Predictions of a model fitted to DFT for known or invented materials (not simulated directly):

According to ML-DFT-r2SCAN, FeMg2 (I4/mmm) has a minimum unscreened plasma energy over polarizations of 5.0 eV.
At the ML-r²SCAN+rVV10 level, a Co (0001)/Ta-terminated TaB2 (0001) stack (remark: this method failed a lab check) shows an equilibrium contact angle of 3 deg.